formula & symmetry & case & method & remark & result \\
\hline
crystalline Co$_3$NbN$_4$ on an amorphous ZrO$_2$ substrate & - & - & ML-r2SCAN meta-GGA & a learned potential made the glass & unrelaxed work of separation 1.99 J/m² \\
amorphous Ge63Ga7Se30 & - & - & ML-r2SCAN meta-GGA & a learned potential made the glass & static dielectric constant 20.6 \\
Y$_7$Mg$_{22}$ & No. 160 & neutral vacancy on the yttrium sublattice, yttrium chemical potential at its upper limit & ML-r2SCAN meta-GGA & - & defect formation energy 1.83 eV \\
Nb3GaC2 & P63/mmc & - & ML-r²SCAN, quasi-harmonic to first order & - & mean linear thermal expansion at 300 K by r2SCAN 6.5 10⁻⁶/K \\
CdHgTeO & No. 160 & - & ML-G0W0 with spin-orbit coupling & - & estimated band gap 0.09 eV \\
In$_{12}$Te$_3$P$_4$S$_9$ & No. 34 & temperature: 300 & ML-r2SCAN meta-GGA & - & mean lattice thermal conductivity with one isotope of each element at 300 K by the Boltzmann equation in r2SCAN 2.29 W/(m K) \\
tetragonal TaO$_2$(101) contact to tetragonal TmOI(001) & - & - & ML-r²SCAN+rVV10 with HSE06 band edges & this method failed a lab check; 4f levels left out & electron barrier 0.48 eV \\
amorphous Si89Sr11 oxynitride with 12% N & - & - & ML-HSE06 hybrid DFT & a learned potential made the glass & estimated gap with tail states 4.75 eV \\
Li$_2$O & No. 62 & selenium incorporated on the oxygen sublattice & ML-r²SCAN with HSE06 band edges & further charges may be stable & transition level above valence band (+1/0) 1.30 eV \\
Ba$_4$EuThN$_4$ & No. 139 & - & ML-r²SCAN+U & - & estimated band gap 0.00 eV \\
Ba2Ta2TeO10 & Pbca & - & ML-r2SCAN meta-GGA & - & mean electron mass 1.40 electron masses \\
Nb$_3$V$_{22}$Zr$_5$ & No. 75 & (001) face & ML-RPBE & - & adsorption energy of H by RPBE -0.81 eV \\